Approximate values: calculated results with some random noise added.

We consider the S-In pair (S_O–In_Ga) in beta-Ga₂O₃ (C2/m, No. 12), for which the approximate HSE06 hybrid DFT charge-state transition level (2+/0) under the CBM is 2.68 eV.
System: the Cu interstitial at the interface between Ge and the Si(111) substrate (1.95·10¹⁴ at./cm²) (remark: another sort of site lies lower); functional: approximate HSE06 hybrid DFT; energy change on moving from the main interface site to an interstitial site in the bulk of germanium: about 0.47 eV.
[approximate dielectric-dependent hybrid + spin-orbit coupling] The valence band offset Ev(first layer) − Ev(second layer) for the interface of β-Al₀.₅In₀.₂₅Ga₁.₂₅O₃ with β-Ga₂O₃, strained to β-Al₀.₅Ga₁.₅O₃ (010) (remark: this method failed a lab check: barrier for holes) is about 0.16 eV.
For reference, the approximate HSE06 hybrid DFT Eb (neutral pair from neutral constituents, energy cost of separating the pair) for the O-Be pair (O_As–Be_Al) in AlAs is about 2.1 eV.
The charge-state transition level (4+/2+) referenced to the VBM that approximate HSE06 hybrid DFT assigns to C on Ga's site next to a vacancy of N in wurtzite GaN (P63mc) (remark: C_Ga–v_N can rearrange into a lower defect) is 0.26 eV.
Applied to P in place of Ge or Si at the interface of Si0.5Ge0.5 on Si(001) (1.69×10¹⁴ per cm²) (remark: the alloy is an ordered stand-in), approximate r2SCAN meta-GGA gives the interfacial segregation energy (Si bulk reference) as 0.0 eV.
As for P2/c InTaO4(110) on F-43m LuNiSb(110), the conduction band offset Ec(film) − Ec(substrate) with approximate r2SCAN+rVV10 with HSE06 band edges comes out at 0.85 eV.
With exchange and correlation described by approximate r2SCAN with hybrid band edges, the valence band offset Ev(semiconductor) − Ev(insulator) for amorphous Hf0.9La0.1O1.67N0.19 on 3C-SiC (remark: a learned potential made the glass; this method failed its lab check) is about 0.6 eV.
For the charge-state transition level (+/0) referenced to the VBM of the O-S pair (Oᵢ–S_O) in low quartz (SiO₂), approximate HSE06 hybrid DFT yields about 2.2 eV.
